Formula; Space group; Case; Functional; Remark; Result
monolayer HfS2 on Rh(110); -; -; ML-r2SCAN+rVV10 with HSE06 band edges; this method failed a lab check; electron barrier 0.57 eV
Pm-3m SmRh(110) on P63mc CdSe(10-10); -; -; ML-r2SCAN+rVV10 with HSE06 band edges; "this method failed a lab check; 4f levels left out"; electron barrier -0.20 eV
Si-terminated lanthanum oxyorthosilicate (010) with a tantalum(110) overlayer; -; -; ML-r2SCAN+rVV10; this method failed a lab check; work of separation 1.45 J/m²
Zr7OsBr4Cl28; No. 5; -; ML-r2SCAN and r2SCAN+rVV10; -; static permittivity 6.17
LaY3Au4; R-3m; -; ML-r2SCAN meta-GGA; -; energy of formation -0.88 eV per atom
PrAlO3; Pnma; -; ML-r2SCAN, quasi-harmonic to first order; -; mean linear thermal expansion at 300 K by r2SCAN 7.5 10⁻⁶/K
Pt4InSi; No. 62; (114) surface; ML-r2SCAN meta-GGA; -; work function 5.03 eV
α-magnesium orthogermanate; -; tin on the germanium site (SnGe); ML-HSE06 hybrid DFT; further charges may be stable; transition level above valence band (0/-1) 5.24 eV